| formula | method | work per unit area to rigidly separate the interface [J m-2] |
|---|---|---|
| 1L α-In2Se3 (tetrahedral In down)/NbSe2 interface | ML-r²SCAN+rVV10 | 0.24 |
| 1L GeS/Pd(111) interface | ML-r²SCAN+rVV10 | 2.32 |
| 1L WSSe (Se side down)/NiAl(110) interface | ML-r²SCAN+rVV10 | 0.45 |
| 1L BiOI/Sc(0001) interface | ML-r²SCAN+rVV10 | 1.22 |
| 1L InSe/Ca2N interface | ML-r²SCAN+rVV10 | 2.38 |
| 1L ZrSe3/WSi2(110) interface | ML-r²SCAN+rVV10 | 1.57 |
| 1L WSSe (S side down)/TaN(110) interface | ML-r²SCAN+rVV10 | 1.47 |
| 1L WSi2N4/Td-MoTe2 interface | ML-r²SCAN+rVV10 | 0.27 |
| monolayer InSe on Sb(01-12) | ML-r²SCAN+rVV10 | 0.30 |
| 1L GeS/ZrTe2 interface | ML-r²SCAN+rVV10 | 0.28 |
| monolayer ZrS3 on Ta2Se | ML-r²SCAN+rVV10 | 0.35 |
| 1L α-In2Se3 (tetrahedral In down)/Al(110) interface | ML-r²SCAN+rVV10 | 0.71 |
| monolayer GaS on Pt3Sn(111) | ML-r²SCAN+rVV10 | 0.42 |
| monolayer MoSSe (Se side down) on Sb(01-12) | ML-r²SCAN+rVV10 | 0.36 |
| monolayer GaS on NbN(100) | ML-r²SCAN+rVV10 | 1.12 |
| 1L phosphorene/NbSe2 interface | ML-r²SCAN+rVV10 | 0.31 |
| 1L SnO/Cu(100) interface | ML-r²SCAN+rVV10 | 1.24 |
| 1L HfS2/Os(10-10) interface | ML-r²SCAN+rVV10 | 1.88 |
| 1L GaS/ZrC(100) interface | ML-r²SCAN+rVV10 | 0.50 |
| 1L ZrS3/ZrSiTe interface | ML-r²SCAN+rVV10 | 0.28 |
| 1L GeSe/Ti(11-20) interface | ML-r²SCAN+rVV10 | 5.97 |
| monolayer MoTe2 on Ni(111) | ML-r²SCAN+rVV10 | 1.37 |
| monolayer SnO on In(001) | ML-r²SCAN+rVV10 | 0.34 |
| 1L Bi2Te3/TiC(100) interface | ML-r²SCAN+rVV10 | 0.43 |